lanthanum samarium oxide La8Sm12O15 (#12); ML-r2SCAN; ρλ product along the best axis 21.8 ×10⁻¹⁶ Ω m²
HoCu8Pd3Se5S5 (F222); ML-r2SCAN; ρλ product along the best axis 26.8 ×10⁻¹⁶ Ω m²
yttrium gallium arsenide Y5Ga2As (#140); ML-r2SCAN; ρλ product along the best axis 30.7 ×10⁻¹⁶ Ω m²
Ca-Ga-Al compound CaGa4Al (#191); ML-r2SCAN; ρλ product along the best axis 8.9 ×10⁻¹⁶ Ω m²